| Compound | Symmetry | System | Theory | Remark | Result |
|---|---|---|---|---|---|
| monolayer HfSe2 on Au(111) | - | - | ML-r²SCAN+rVV10 with HSE06 band edges | this method failed a lab check | electron barrier 0.25 eV |
| ZnSi3Rh2S11 | P2/c | - | ML-r²SCAN+rVV10, with HSE06's ε∞ | - | static dielectric constant 8.7 |
| cubic pyrochlore Sc₂Ge₂O₇ | - | Mg_Sc | ML-r²SCAN with HSE06 band edges | further charges may be stable | transition level above valence band (0/-1) 1.02 eV |
| Ni₃BiN | P6₃/mmc | (101̄1)-oriented surface | an ML model of the study of adsorption in HSE06+D4 (starting from r²SCAN's structures) | - | adsorption energy of H by HSE06+D4 -0.50 eV |
| CdMgS (6.25% Cd)/In₀.₅Al₀.₂₅Ga₀.₂₅As interface, (001) orientation, at the in-plane lattice constant of In₀.₃₇₅Al₀.₆₂₅As | - | - | ML-HSE06 with spin–orbit coupling | this method failed a lab check | hole barrier from the first layer into the second -2.15 eV |
| ZnFe₂O₄ | Fd3̄m | (100)-oriented surface, from the bulk band edges | ML-HSE06 | - | ionization potential 6.77 eV |
| Hf₃Zr₃CoAs₂ | P6̄2m | - | ML-r²SCAN+rVV10, quasi-harmonic to first order | - | mean linear thermal expansion at 300 K by r2SCAN 8.3 10⁻⁶/K |
| Zn₂Pd₃Au₄ | C2/m | - | ML-r2SCAN | - | plasma frequency 6.28 eV |
| SrZr4WS6O6 | Cm | - | ML-r²SCAN+rVV10 | - | estimated band gap 1.50 eV |
| La(OH)3 | P63/m | (21-30) surface | ML-r²SCAN+rVV10 | - | surface energy 0.55 J/m2 |
| CaO₂ | Cmcm | - | ML-r2SCAN | - | hole mass 1.65 m_e |
| Zn3AlAsS3 | R3m | Zn vacancy | ML-HSE06 | further charges may be stable | transition level above valence band (0/-1) 0.56 eV |